Task: estimate the ML-r²SCAN result for SrFe2Si2 in I4/mmm.
Answer: room-temperature resistivity 49 uOhm cm